Approximate values: calculated results with some random noise added.

The approximate r²SCAN functional places the GB segregation energy E_seg per defect for the molybdenum Σ5(310) boundary with an interstitial sulfur impurity at site #3 at -2.95 eV.
The approximate r2SCAN+rVV10 prediction for the W_sep of bcc W(111)/Sr₃As₄(010) (remark: this method failed a lab check: work of separation) is 2.67 J/m².
Turning to a defect pair of aluminum substituting for hafnium and aluminum substituting for zirconium in ordered Hf₀.₅Zr₀.₅O₂ (Pc, monoclinic, ordered alloy phase) (remark: the host may rearrange around Al_Hf–Al_Zr(0)), the approximate r²SCAN metastable acceptor ionization energy (-/0) amounts to about 1.6 eV.
For Ge on In's site next to interstitial H in bixbyite In2O3 (Ia-3), we find the approximate HSE06 pairing energy (Fermi level at the host's own trapped hole's level, isolated defects minus complex) to be 0.06 eV.
